Estimated by a model fitted to DFT

YbSi2 (11-21) [P6/mmm] grown on CdS (110) [F-43m] was studied in ML-predicted r2SCAN+rVV10 (remark: this method failed a lab check: work of separation), where its work of separation equals 0.92 J/m^2.